Estimates, from a fitted model

For each compound: ML-estimated volume per atom [Å³/atom]; ML-estimated hardness [GPa]
C12H5BrCl4Cs2 = 17.3, 1.48
Fe2Co3Te6O18 = 13.7, 4.41
NaSe3 = 27, 0.70
Pna21 KMg3Se2ClO9 = 14.6, 3.52
La3P2Co6 = 16.8, 5.9
Pr3Ni13B2 = 13.3, 6.8
P21/c Sm2MgIrO6 = 11.9, 11.5
ZrH12N4S8 = 13.6, 0.82